Estimated by a model fitted to DFT

ZnWO4(111) with a hexagonal NbN(10-10) overlayer
functional: ML-predicted r²SCAN+rVV10
remark: this method failed a lab check: work of separation
work of separation: 0.63 J m⁻²

trigonal GeO2(10-10) with a WC(10-11) overlayer
functional: ML-predicted r²SCAN+rVV10
remark: this method failed a lab check: work of separation
work of separation: 3.85 J m⁻²

TiC(100) with an Ag3Sn(100) overlayer
functional: ML-predicted r²SCAN+rVV10
work of separation: 1.53 J m⁻²

Pr2O2S(0001) with a SiO2(001) [I-42d] overlayer
functional: ML-predicted r²SCAN+rVV10
work of separation: 2.28 J m⁻²